Machine-learning estimates, not calculations

## ZrTe(11-20) [P-6m2] on an Ag2ZnSnS4(001) [I-42m] substrate
ML-estimated r2SCAN+rVV10 results
remark: this method failed a lab check: work of separation
work of separation: 1.3 J/m2

## Pt(001) on Ta2O5(100) (B-type pentoxide structure)
ML-estimated r2SCAN+rVV10 results
remark: this method failed a lab check: a work of adhesion's change between two substrates
work of separation: 1.2 J/m2

## Nb(111) [Im-3m] on a SrIn2P2(0001) [P63/mmc] substrate
ML-estimated r2SCAN+rVV10 results
remark: this method failed a lab check: work of separation
work of separation: 2.9 J/m2

## Nb3Si2(100) [P4/mbm] on a NiS(11-20) [R3m] substrate
ML-estimated r2SCAN+rVV10 results
work of separation: 3.1 J/m2

## Pnma MoGe2(001) on P6/mmm TiB2(0001)
ML-estimated r2SCAN+rVV10 results
work of separation: 4.7 J/m2

## MgSiAs2(100) [I-42d] on a TiS2(0001) [P-3m1] substrate
ML-estimated r2SCAN+rVV10 results
work of separation: 0.8 J/m2

## RuAl(100) [Pm-3m] on an YP(100) [Fm-3m] substrate
ML-estimated r2SCAN+rVV10 results
work of separation: 3.4 J/m2

## C(110) [Fd-3m] on a Cs2TeCl6(111) [Fm-3m] substrate
ML-estimated r2SCAN+rVV10 results
work of separation: 0.3 J/m2

## CuS2(110) [Pa-3] on a ThRh3(110) [Pm-3m] substrate
ML-estimated r2SCAN+rVV10 results
work of separation: 3.3 J/m2

## TiSi2(001) [Fddd] on an InAs(111)A [F-43m] substrate
ML-estimated r2SCAN+rVV10 results
remark: this method failed a lab check: work of separation
work of separation: 1.6 J/m2

## Cr5B3(101) [I4/mcm] on a Li(110) [Im-3m] substrate
ML-estimated r2SCAN+rVV10 results
work of separation: 2.7 J/m2

## NiAl(110) [Pm-3m] on a FeCo(110) [Pm-3m] substrate
ML-estimated r2SCAN+rVV10 results
work of separation: 4.3 J/m2

## AgAlO2(10-10) [P63/mmc] on a CaNb2O4(100) [Pbcm] substrate
ML-estimated r2SCAN+rVV10 results
work of separation: 1.6 J/m2

## Li(110) [Im-3m] on a Cr2AlC(0001) [P63/mmc] substrate
ML-estimated r2SCAN+rVV10 results
work of separation: 2.2 J/m2

## P63/mmc Hf(10-10) on I4/mmm Ba2PbO4(001)
ML-estimated r2SCAN+rVV10 results
remark: this method failed a lab check: work of separation
work of separation: 3.1 J/m2

## P42/mnm IrO2(100) on Immm Na2PtO2(010)
ML-estimated r2SCAN+rVV10 results
remark: this method failed a lab check: work of separation
work of separation: 1.8 J/m2

## Ni2In3(10-10) [P-3m1] on a Zr(10-10) [P63/mmc] substrate
ML-estimated r2SCAN+rVV10 results
work of separation: 3.3 J/m2

## InF3(01-12) [R-3c] on a MgSiAs2(100) [I-42d] substrate
ML-estimated r2SCAN+rVV10 results
work of separation: 1.6 J/m2

## Rh(001) on LiYF4(112) (scheelite structure)
ML-estimated r2SCAN+rVV10 results
remark: this method failed a lab check: a work of adhesion's change between two substrates
work of separation: 0.6 J/m2

## Mo3Ge(100) [Pm-3n] on a Sm2O2S(0001) [P-3m1] substrate
ML-estimated r2SCAN+rVV10 results
remark: this method failed a lab check: work of separation
work of separation: 1.8 J/m2

## Co2MnAl(111) [Fm-3m] on a W(111) [Pm-3n] substrate
ML-estimated r2SCAN+rVV10 results
work of separation: 6.3 J/m2

## TiSi(001) [Pnma] on a Cu2MgSiS4(010) [Pmn21] substrate
ML-estimated r2SCAN+rVV10 results
remark: this method failed a lab check: work of separation
work of separation: 1.1 J/m2

## TbHg(100) [Pm-3m] on a W(100) [Pm-3n] substrate
ML-estimated r2SCAN+rVV10 results
work of separation: 4.2 J/m2

## TiSe(10-10) [P63/mmc] on a Ta3Al2C(110) [P4132] substrate
ML-estimated r2SCAN+rVV10 results
work of separation: 2.4 J/m2

## Ca(001) coating on Ca-ended CaZrO3(010)
ML-estimated r2SCAN+rVV10 results
remark: this method failed a lab check: a work of adhesion's change between two substrates
work of separation: 0.9 J/m2

## LaH2(111) [Fm-3m] on a HoRh(100) [Pm-3m] substrate
ML-estimated r2SCAN+rVV10 results
work of separation: 2.7 J/m2

## PtTe2(0001) [P-3m1] on a NiTe2(0001) [P-3m1] substrate
ML-estimated r2SCAN+rVV10 results
work of separation: 0.6 J/m2

## Cr(111) [Im-3m] on a TiRe(111) [Pm-3m] substrate
ML-estimated r2SCAN+rVV10 results
work of separation: 6.5 J/m2

## NbB2(11-20) [P6/mmm] on a TiGa3(112) [I4/mmm] substrate
ML-estimated r2SCAN+rVV10 results
work of separation: 3.3 J/m2

## P63/mmc K3Bi(0001) on I-42m Cu2ZnSiTe4(103)
ML-estimated r2SCAN+rVV10 results
work of separation: 0.8 J/m2

## Ge2As2Te5(0001) [P-3m1] on an InP(111)A [F-43m] substrate
ML-estimated r2SCAN+rVV10 results
work of separation: 0.4 J/m2

## Hf3Ge2(100) [P4/mbm] on a CaZnF4(001) [I41/a] substrate
ML-estimated r2SCAN+rVV10 results
remark: this method failed a lab check: work of separation
work of separation: 1.9 J/m2